Estimates for ideal, clean interfaces

Within ML-predicted r2SCAN+rVV10, P63/mmc BaNiO3(10-10) on R-3m Sr3V2O8(0001) is found to have an ideal work of separation of 1.03 J/m2.
triclinic HfZrO₄(001) [baddeleyite (001)] with an YZn(110) overlayer was studied in ML-predicted r2SCAN+rVV10 (remark: this method failed a lab check: work of separation), where its ideal work of separation equals 2.06 J/m2.
Within ML-predicted r2SCAN+rVV10, Li₂CN₂(101) with a Gd₂BiO₂(103) overlayer (remark: this method failed a lab check: work of separation) is found to have an ideal work of separation of 0.63 J/m2.
Within ML-predicted r2SCAN+rVV10, Pm-3m LuMg(100) on R-3m Sb2Te3(0001) (remark: this method failed a lab check: work of separation) is found to have an ideal work of separation of 2.67 J/m2.
Within ML-predicted r2SCAN+rVV10, Li(110) with a Hf₃Al₃C₅(0001) overlayer is found to have an ideal work of separation of 1.83 J/m2.
Within ML-predicted r2SCAN+rVV10, Sr₂Nb₂O₇(010) with an AgGaS₂(101) overlayer is found to have an ideal work of separation of 0.47 J/m2.
Within ML-predicted r2SCAN+rVV10, BeTe(110) with a ZnF₂(100) overlayer is found to have an ideal work of separation of 1.27 J/m2.
Within ML-predicted r2SCAN+rVV10, Lu₂Ti₂O₇(110) with a NiSi₃P₄(102) overlayer is found to have an ideal work of separation of 0.63 J/m2.
P63/mmc InSe(0001) on I4/mmm Th2N2Te(101) was studied in ML-predicted r2SCAN+rVV10, where its ideal work of separation equals 0.5 J/m2.
ErMg(110) with a LaZn₅(0001) overlayer was studied in ML-predicted r2SCAN+rVV10, where its ideal work of separation equals 2.68 J/m2.
Within ML-predicted r2SCAN+rVV10, P63/mmc Lu(0001) on R-3m Ge4As2Te7(0001) (remark: this method failed a lab check: work of separation) is found to have an ideal work of separation of 1.96 J/m2.
Within ML-predicted r2SCAN+rVV10, F-43m CuI(110) on I-42d CuInTe2(110) is found to have an ideal work of separation of 0.67 J/m2.
Pbam Ru5Si3(010) on P-6m2 WC(10-11) was studied in ML-predicted r2SCAN+rVV10, where its ideal work of separation equals 4.86 J/m2.
cubic CdSe(100) with a Ba₂ZnN₂(001) overlayer was studied in ML-predicted r2SCAN+rVV10, where its ideal work of separation equals 1.24 J/m2.
Pnma IrSi(011) on P6/mmm YSi2(11-20) was studied in ML-predicted r2SCAN+rVV10, where its ideal work of separation equals 2.28 J/m2.
Within ML-predicted r2SCAN+rVV10, LiO(101̄0) with a CuAl₂(101) overlayer (remark: this method failed a lab check: work of separation) is found to have an ideal work of separation of 4.56 J/m2.
Within ML-predicted r2SCAN+rVV10, the Ta(110)/Ca-terminated CaTiO₃(010) interface (remark: this method failed a lab check: a work of adhesion's change between two substrates) is found to have an ideal work of separation of 1.69 J/m2.
Ti₂AlN(101̄0) with a HfN(100) overlayer was studied in ML-predicted r2SCAN+rVV10, where its ideal work of separation equals 1.39 J/m2.
KHoS₂(101̄4) with a Nb₃Te(100) overlayer was studied in ML-predicted r2SCAN+rVV10 (remark: this method failed a lab check: work of separation), where its ideal work of separation equals 1.25 J/m2.
Within ML-predicted r2SCAN+rVV10, Ni₃Sn₄(100) with a NiGe(101) overlayer is found to have an ideal work of separation of 2.9 J/m2.
Within ML-predicted r2SCAN+rVV10, Ti₈Se₃(001) with a Ta₂Se₃(101̄) overlayer is found to have an ideal work of separation of 1.53 J/m2.
Ccce AuSn4(010) on P63/mmc Hf(10-10) was studied in ML-predicted r2SCAN+rVV10, where its ideal work of separation equals 2.8 J/m2.
Be(0001) with a Pt₃Si(101̄) overlayer was studied in ML-predicted r2SCAN+rVV10, where its ideal work of separation equals 3.33 J/m2.
Within ML-predicted r2SCAN+rVV10, CoAl(110) with a Pt₂Si(112) overlayer is found to have an ideal work of separation of 4.25 J/m2.
Within ML-predicted r2SCAN+rVV10, MgI₂(0001) with a SiC(110) (F4̄3m) overlayer is found to have an ideal work of separation of 0.27 J/m2.
PrPt₂(110) with a TaGe₂(101̄0) overlayer was studied in ML-predicted r2SCAN+rVV10, where its ideal work of separation equals 3.25 J/m2.
Pnma SrRuO3(010) on P-421c Pd4Se(100) was studied in ML-predicted r2SCAN+rVV10, where its ideal work of separation equals 2.41 J/m2.
Within ML-predicted r2SCAN+rVV10, ThN(100) with a ThSe(100) overlayer is found to have an ideal work of separation of 1.17 J/m2.
Co₂AlSi₂(011̄1) with a VN(100) overlayer was studied in ML-predicted r2SCAN+rVV10, where its ideal work of separation equals 1.67 J/m2.
PbI₂(0001) [4H polytype] with a Ba₄Sb₂O(101) overlayer was studied in ML-predicted r2SCAN+rVV10, where its ideal work of separation equals 0.27 J/m2.
NdTe(100) with a CoSn₂(110) overlayer was studied in ML-predicted r2SCAN+rVV10, where its ideal work of separation equals 1.35 J/m2.
Within ML-predicted r2SCAN+rVV10, RuAs₂(001) with a Ga(111) overlayer (remark: this method failed a lab check: work of separation) is found to have an ideal work of separation of 2.11 J/m2.